Task: estimate the ML-DD-RSH-CAM result for O vacancy in NaNbO3 in R-3 (remark: further charges may be stable).
Answer: ε(0/1-) − E_v 5.95 eV

Task: estimate the ML-DD-RSH-CAM result for Sn_i in MgSnO3 in R32 (remark: further charges may be stable).
Answer: ε(0/1-) − E_v 5.78 eV

Q: What does ML-DD-RSH-CAM give for Mn_Se in MnRh2Se4 in Fd-3m (remark: further charges may be stable)?
A: The ε(0/1-) − E_v is 0.86 eV.

Q: What does ML-r²SCAN+rVV10 with HSE06 band edges give for Zr_La in BaLaAuTeSe2 in Cmcm (remark: further charges may be stable)?
A: The ε(0/1-) − E_v is 1.60 eV.

Task: estimate the ML-r²SCAN with HSE06 band edges result for Al_Si in Ca2SiO4 in P2_1/c (remark: further charges may be stable).
Answer: ε(0/1-) − E_v 1.40 eV

Q: What does ML-DD-RSH-CAM give for Ag_Cd in AgCd2BSe4 in R3 (remark: further charges may be stable)?
A: The ε(0/1-) − E_v is 0.62 eV.

Task: estimate the ML-hybrid DFT (HSE06) result for Al on Sn's site in ZnSnO3 in R-3 (remark: further charges may be stable).
Answer: ε(0/1-) − E_v 0.83 eV

Task: estimate the ML-r²SCAN with HSE06 band edges result for N_O in NaLi3SiO4 in I4_1/a (remark: further charges may be stable).
Answer: ε(0/1-) − E_v 3.20 eV

Task: estimate the ML-hybrid DFT (HSE06) result for C_S in BS in R-3m (remark: further charges may be stable).
Answer: ε(0/1-) − E_v 1.04 eV

Q: What does ML-r²SCAN with HSE06 band edges give for Be_B in Na3BP2 in P2_1/c (remark: further charges may be stable)?
A: The ε(0/1-) − E_v is 0.64 eV.

Q: What does ML-hybrid DFT (HSE06) give for Al_Ge in triclinic CaGe2O5 (remark: further charges may be stable)?
A: The ε(0/1-) − E_v is 1.04 eV.

Q: What does ML-hybrid DFT (HSE06) give for In_Sn in Nb2NiRuSn2 in I-42d (remark: further charges may be stable)?
A: The ε(0/1-) − E_v is 0.00 eV.